WSb2O6 (space group Fmm2) was studied in ML-DFT-r2SCAN, where its predicted band-gap energy equals 2.18 eV.
Within ML-DFT-r2SCAN, intermetallic ZnZr$_5$Ru$_4$ (space group P4/mmm) is found to have a predicted band-gap energy of 0.00 eV.
C$_{16}$H$_{10}$N$_4$ (space group P$\bar{1}$) was studied in ML-r²SCAN+rVV10, where its predicted band-gap energy equals 2.18 eV.
Within ML-DFT-r2SCAN, AuAlSiO$_5$ (space group P$\bar{1}$) is found to have a predicted band-gap energy of 1.99 eV.